Estimated by a model fitted to DFT

δ-NbN(100) on a SrHg(110) substrate by ML-estimated r2SCAN+rVV10 => work of separation per unit area 1.26 J/m2
R-3m PdCoO2(01-12) on P41212 SiO2(100) by ML-estimated r2SCAN+rVV10 (remark: this method failed a lab check: work of separation) => work of separation per unit area 1.89 J/m2